| compound | symmetry | system | method | result |
|---|---|---|---|---|
| monoclinic SrSnSe3 | P21/c | - | ML-r2SCAN | isotropic average of the lattice thermal conductivity tensor at room temperature without isotopic disorder (phonon Boltzmann equation, r2SCAN meta-GGA) 0.6 W/mK |
| tetragonal Mg3Zn2Ge2As6 | P4/m | - | ML-r2SCAN+rVV10 | isotropic average of the lattice thermal conductivity tensor at room temperature without isotopic disorder (phonon Boltzmann equation, r2SCAN meta-GGA) 2.1 W/mK |
| orthorhombic CuSi2O5 | Pnnm | temperature: 300 | ML-r2SCAN | isotropic average of the lattice thermal conductivity tensor at room temperature without isotopic disorder (phonon Boltzmann equation, r2SCAN meta-GGA) 6 W/mK |
| monoclinic Zn2SiGeTe2 | Cm | calculated at 300 K | ML-r2SCAN | κ_L (isotopically pure) 11 W/mK |
| orthorhombic Sc2GeSe5 | Imm2 | temperature: 300 | ML-r2SCAN | isotropic average of the lattice thermal conductivity tensor at room temperature without isotopic disorder (phonon Boltzmann equation, r2SCAN meta-GGA) 5 W/mK |
| monoclinic AmCrSbO6 | Cc | calculated at 300 K | ML-r2SCAN+U | κ_L (isotopically pure) 7 W/mK |
| RaBa11Mo4O24 | I41/a | temperature: 300 | ML-r2SCAN+rVV10 | isotropic average of the lattice thermal conductivity tensor at room temperature without isotopic disorder (phonon Boltzmann equation, r2SCAN meta-GGA) 1.0 W/mK |
| orthorhombic PbB4O7 | Pmn21 | - | ML-r2SCAN | isotropic average of the lattice thermal conductivity tensor at room temperature without isotopic disorder (phonon Boltzmann equation, r2SCAN meta-GGA) 10 W/mK |
| Ba4B6O12S | I-43m | at 300 K | ML-r2SCAN | κ_L (isotopically pure) 2.3 W/mK |
| triclinic Rb4HfNiSe6 | P-1 | calculated at 300 K | ML-r2SCAN+rVV10 | κ_L (isotopically pure) 0.5 W/mK |
| tetragonal Ag2InGaTe4 | I-4 | calculated at 300 K | ML-r2SCAN | κ_L (isotopically pure) 1.7 W/mK |
| rhombohedral Mg2LaNbO6 | R3 | temperature: 300 | ML-r2SCAN | isotropic average of the lattice thermal conductivity tensor at room temperature without isotopic disorder (phonon Boltzmann equation, r2SCAN meta-GGA) 4 W/mK |